Estimates, from a fitted model

Columns: ML-estimated band gap [eV]; ML-estimated total thermal conductivity [W/(cm K)]; ML-estimated characteristic Debye temperature [K]; ML-estimated static dielectric constant
Tl3AgTe2Ga2Se4: 1.10 0.00316 146 22
Cs2AgBiBr4.89I1.11: 2.20 0.00315 132 13
La1.98Al0.02Ge2Se7: 1.58 0.0083 208 14
Se0.98Ti0.02O2: 3.75 0.0235 241 11
SrZnSnSe4: 2.13 0.0085 204 11
Cd0.07In0.93Se0.1As0.9: 0.56 0.0449 228 15
La2V2BrO9: 3.39 0.0223 361 13
ScO0.15N0.85 (Fm-3m): 1.59 0.157 805 30
TiCoGeS4: 0.61 0.0157 352 31
SmMoHO5: 3.52 0.0167 352 13
Ca0.5Cd0.5Cl2: 5.95 0.0125 204 7.6
RbLiHgS2: 2.23 0.0094 199 12
Rb2ZnGe3Te8: 1.08 0.0064 144 11
Ce(InO2)3: 2.56 0.0426 398 16
PrAl3Sn2S8: 2.23 0.0074 277 22
K3Rb8Er3Cl20: 6.79 0.0083 176 6.3